Neural-network predictions.

[ML-DFT-r2SCAN] Al5 Au18 Be10 Ir10 Si2 in I4/m: shear modulus of elasticity = 55 GPa
[ML-DFT-r2SCAN] silver niobium sulfide AgNb6S8 in P-6, (0001) slab: vacuum work function = 3.98 eV
[ML-DFT-r2SCAN] melt-quenched amorphous Nb0.42Ta0.3W0.28Ox (remark: a learned potential made the glass): static relative permittivity = 17.3
[ML-r2SCAN+rVV10 with HSE06 band edges] zinc (0001)/single-layer WSSe (Se side down) junction (remark: this method failed a lab check): electron injection barrier = 0.84 eV
[ML-r2SCAN with HSE06's shift] amorphous Si73Y14Ca6B7 oxide (remark: a learned potential made the glass; this method failed a lab check): estimated Tauc gap = 6.75 eV
[ML-DFT-r2SCAN] HoCu4Rh in F-43m, (100) surface: vacuum work function = 4.10 eV
[ML-DFT-r2SCAN] Au5 Ge4 Sb1 in R-3m, (10-17) slab: vacuum work function = 4.63 eV
[ML-DFT-r2SCAN] Hg1 S3 Se3 Zn5 in Pmm2, calculated at 300 K: isotopically pure κ_ph = 4.0 W/m-K